Estimated by a model fitted to DFT

We ran ML-DFT-HSE06 on Na on Hf's site next to interstitial Cr in HfO2 (space group Pca21) (remark: shallow levels aren't counted) and found that its transition level (3−/4−) above Ev is 5.58 eV.
We ran ML-DFT-HSE06 on a Pd_{Si}-F_{i} pair in Si-I (remark: shallow levels aren't counted) and found that its acceptor level (0/−) above Ev is 0.87 eV.
When In on Zr's site next to Se on O's site in monoclinic ZrO2 (space group P21/c) is calculated with surrogate DFT-HSE06, the binding energy for Fermi level at the conduction band minimum (energy released on pairing) is 0.48 eV.
When Ru diffusing interstitially in zinc-blende InP (space group F-43m, cubic) (net charge 0) is calculated with ML-DFT-r2SCAN, the migration barrier is 0.98 eV.
We ran surrogate DFT-HSE06 on a Ca_{B}-Hf_{B} pair in h-BN and found that its binding energy for neutral defects (energy released on pairing) is 3.72 eV.
We ran ML-predicted DFT-HSE06 on Sn on Zn's site next to interstitial K in zinc-blende ZnSe (space group F-43m) and found that its binding energy for (Sn_{Zn}–K_{i})^{•••} formed from Sn_{Zn}^{••} + K_{i}^{•} (energy released on pairing) is -0.73 eV.
We ran estimated DFT-HSE06 on Re on Si's site next to interstitial Na in alpha-quartz SiO2 (space group P3221) and found that its binding energy for (Re_{Si}–Na_{i})′′ formed from Re_{Si}′ + Na_{i}′ (energy released on pairing) is 0.81 eV.
When a Cu_{i}-Li_{i} pair in hexagonal La2O3 (space group P-3m1, trigonal) is calculated with ML-estimated DFT-HSE06, the binding energy for Fermi level in the middle of the gap (energy released on pairing) is 0.09 eV.
When a Na_{Ga}-Zn_{Ga} pair in α-GaN is calculated with ML-predicted DFT-HSE06 (remark: shallow levels aren't counted), the triple acceptor level (2−/3−) above Ev is 1.96 eV.
We ran surrogate DFT-r2SCAN on Y diffusing interstitially in ordered zinc-blende SiGe (space group F-43m, cubic) (triply positive) and found that its migration barrier is 1.56 eV.
When a Mn_{Zn}-Nb_{In} pair in monoclinic ZnGaInO4 (space group P2/m, monoclinic) (ordered alloy) is calculated with ML-predicted DFT-HSE06 (remark: shallow levels aren't counted), the triple donor level (3+/2+) below Ec is 2.3 eV.
We ran ML-estimated DFT-HSE06 on Mg on Hf's site next to interstitial Li in HfZrO4 (space group Pc) (an ordered alloy) (remark: shallow levels aren't counted) and found that its transition level (+/−) above Ev is 0.91 eV.